Machine-learning estimates for known or invented materials

With ML-DD-RSH-CAM, we obtain for a H interstitial in Cu₂HfTe₃ (C2/m, no. 12) (remark: further charges may be stable) an acceptor level (0/−1) above Ev of 0.1 eV.